Machine-learning estimates, not calculations

crystal & functional & remark & work of separation [J/m²] \\
\hline
Mo(110)/Sb$_2$O$_3$(100) interface & ML-estimated r2SCAN+rVV10 & this method failed a lab check: a work of adhesion's change between two substrates & 0.87 \\
hexagonal ScAl$_3$C$_3$(0001)/TiO$_2$(110) [P4$_2$/mnm] junction & ML-estimated r2SCAN+rVV10 & - & 2.11 \\
Pm-3m TbMg(100) on I-42d ZnCN2(110) & ML-estimated r2SCAN+rVV10 & this method failed a lab check: work of separation & 2.07 \\
Fd-3m LaRh2(111) on Pm-3m Fe4N(111) & ML-estimated r2SCAN+rVV10 & - & 3.12 \\
δ-NbN(100)/cubic PbTe(100) junction & ML-estimated r2SCAN+rVV10 & this method failed a lab check: work of separation & 1.11 \\
fluorite ThO$_2$(111)/trigonal BiPO$_4$(0001) junction & ML-estimated r2SCAN+rVV10 & - & 1.03 \\
CuAu(101) on MgWO4(010) (wolframite structure) & ML-estimated r2SCAN+rVV10 & this method failed a lab check: a work of adhesion's change between two substrates & 0.64 \\
AuCu3-type TmIn$_3$(111)/hexagonal Sm(0001) junction & ML-estimated r2SCAN+rVV10 & - & 2.23 \\
Pm-3m HfRu(110) on Pm-3m Ti3AlC(100) & ML-estimated r2SCAN+rVV10 & - & 3.71 \\
Y(0001)/HfSiO$_4$(101) interface & ML-estimated r2SCAN+rVV10 & this method failed a lab check: a work of adhesion's change between two substrates & 1.98 \\
marcasite-type NiSb$_2$(010)/cubic KMgF$_3$(100) junction & ML-estimated r2SCAN+rVV10 & this method failed a lab check: work of separation & 0.23 \\
orthorhombic LaRh(001)/tetragonal Pb$_2$ZrTiO$_6$(110) [perovskite (100)] junction & ML-estimated r2SCAN+rVV10 & this method failed a lab check: work of separation & 2.09 \\
CuAu(101)/PtSi(210) interface & ML-estimated r2SCAN+rVV10 & this method has passed no lab check, and failed one on pairs that react & 2.36 \\
tetragonal Mo$_5$Si$_3$(110)/tetragonal Cu$_2$CdSiTe$_4$(110) junction & ML-estimated r2SCAN+rVV10 & this method failed a lab check: work of separation & 2.19 \\
tetragonal Hf$_5$Te$_4$(110)/tetragonal PdHg(101) junction & ML-estimated r2SCAN+rVV10 & - & 1.43 \\
cubic RuAl(110)/hexagonal AuSn(10$\bar{1}$0) junction & ML-estimated r2SCAN+rVV10 & - & 2.39 \\